{"compound": "CsNaZn2P2", "space_group": "P-3m1", "system": "Ga on Cs's site", "method": "ML-r²SCAN+rVV10 with HSE06 band edges", "remark": "further charges may be stable", "transition level above valence band (+1/0) [eV]": 0.28}
{"compound": "LiOH(001) deposited on SrMg2Sb2(0001)", "method": "ML-r²SCAN+rVV10 with HSE06 band edges", "valence offset (film less substrate) [eV]": -4.70}
{"compound": "Cr2Mn2Sc4B2O3", "space_group": "I4/mmm", "method": "ML-DFT (r2SCAN)", "plasma frequency [eV]": 2.08}
{"compound": "Al9Mn3SiSb3", "space_group": "Cmmm", "method": "ML-DFT (r2SCAN)", "bulk modulus [GPa]": 73}
{"compound": "Mg(0001) bonded to M′-fergusonite-type YTaO4(010)", "method": "ML-r²SCAN+rVV10 with HSE06 band edges", "electron barrier [eV]": 0.63}
{"compound": "spinel Mn2ZnO4 (118)", "method": "ML-DFT (r2SCAN)", "ionization potential [eV]": 5.02}
{"compound": "Co2B(101)/CdGeAs2(100) stack", "method": "ML-r²SCAN+rVV10 with HSE06 band edges", "remark": "this method failed a lab check", "electron barrier [eV]": 0.16}
{"compound": "MoO3 (11-20)", "space_group": "R3c", "method": "ML-DFT (r2SCAN)", "surface energy [J/m²]": 0.57}